Estimates for ideal, clean interfaces

Within ML-estimated r²SCAN+rVV10, a rhombohedral Pt3Te4(0001)/tetragonal AgAlSe2(101) stack (remark: this method failed a lab check: work of separation) is found to have a work of separation of 0.37 J/m^2.

Within ML-estimated r²SCAN+rVV10, the Be(0001)/MoN(0001) (δ-MoN type) interface (remark: this method has passed no lab check, and failed one on pairs that react) is found to have a work of separation of 3.68 J/m^2.

a hexagonal Hf5Al3N(10-11)/tetragonal CuAl2(211) stack was studied in ML-estimated r²SCAN+rVV10, where its work of separation equals 3.14 J/m^2.

the Be(0001)/BeO(11−20) (wurtzite type) interface was studied in ML-estimated r²SCAN+rVV10 (remark: this method failed a lab check: a work of adhesion's change between two substrates), where its work of separation equals 0.57 J/m^2.

Within ML-estimated r²SCAN+rVV10, a body-centered tetragonal In(110)/bcc Ta(110) stack is found to have a work of separation of 2.66 J/m^2.

a fcc Ac(111)/hexagonal Ti2GaC(0001) stack was studied in ML-estimated r²SCAN+rVV10, where its work of separation equals 2.56 J/m^2.

Within ML-estimated r²SCAN+rVV10, an orthorhombic TiGe2(111)/tetragonal AgInSe2(101) stack (remark: this method failed a lab check: work of separation) is found to have a work of separation of 0.73 J/m^2.

Within ML-estimated r²SCAN+rVV10, an α-Pa(101)/orthorhombic Fe3Al2Si4(001) stack is found to have a work of separation of 4.37 J/m^2.

Within ML-estimated r²SCAN+rVV10, a hexagonal Tc(0001)/monoclinic ZrTe3(001) stack is found to have a work of separation of 1.75 J/m^2.

Within ML-estimated r²SCAN+rVV10, P63/mmc Sr(0001) on Pmn21 Cu2ZnSiS4(010) (remark: this method failed a lab check: work of separation) is found to have a work of separation of 0.95 J/m^2.

Within ML-estimated r²SCAN+rVV10, a fcc Co(110)/α-Pt2Si(100) stack is found to have a work of separation of 3.4 J/m^2.

Within ML-estimated r²SCAN+rVV10, P6/mmm LaCu2(10-11) on P-3m1 CaZn2As2(0001) (remark: this method failed a lab check: work of separation) is found to have a work of separation of 1.71 J/m^2.